Machine-learning estimates for known or invented materials

the interface of SrHfO3 with LaGaO3, pseudomorphic on SrZrO3(001) was studied in an ML model of a dielectric-dependent hybrid + SOC (remark: this method failed a lab check), where its electron barrier from the first layer into the second equals -0.7 eV. Within an ML model of a dielectric-dependent hybrid + SOC, the interface of β-(AlxGa1−x)2O3 (x = 0.625) with β-Ga2O3, pseudomorphic on β-AlIn0.25Ga0.75O3(010) (remark: this method failed a lab check) is found to have a hole barrier from the first layer into the second of -0.1 eV.